According to ML-r2SCAN+rVV10, monolayer MoSSe (Se side down) on Nb2CS2 has a W_ad (unrelaxed) of 0.36 J/m².

According to ML-r2SCAN+rVV10, the titanium nitride (110)/1L indium monoselenide junction has a W_ad (unrelaxed) of 2.42 J/m².

According to ML-r2SCAN+rVV10, the iridium(111)/1L zirconium disulfide junction has a W_ad (unrelaxed) of 1.67 J/m².

According to ML-r2SCAN+rVV10, the dicalcium nitride/1L gallium selenide junction has a W_ad (unrelaxed) of 1.47 J/m².

According to ML-r2SCAN+rVV10, the iridium(110)/1L tungsten disulfide junction has a W_ad (unrelaxed) of 1.76 J/m².

According to ML-r2SCAN+rVV10, monolayer PtS2 on RhTe2 has a W_ad (unrelaxed) of 0.34 J/m².

According to ML-r2SCAN+rVV10, the Td-WTe₂/1L palladium diselenide junction has a W_ad (unrelaxed) of 0.28 J/m².

According to ML-r2SCAN+rVV10, monolayer Bi2Se3 on NbS2 has a W_ad (unrelaxed) of 0.27 J/m².

According to ML-r2SCAN+rVV10, the rhodium(100)/1L gallium telluride junction has a W_ad (unrelaxed) of 1.64 J/m².

At the ML-r2SCAN+rVV10 level, the Td-MoTe₂/1L gallium telluride junction shows a W_ad (unrelaxed) of 0.22 J/m².

At the ML-r2SCAN+rVV10 level, the Ti₂CCl₂/1L MoSSe (Se side down) junction shows a W_ad (unrelaxed) of 0.29 J/m².

At the ML-r2SCAN+rVV10 level, monolayer h-BN on In(001) shows a W_ad (unrelaxed) of 0.28 J/m².